# Output of a DFT surrogate (not simulated directly)

[ML-r²SCAN+rVV10] Ba4 Bi7 Ge3 In9 Y10 (C2): shear modulus = 30.8 GPa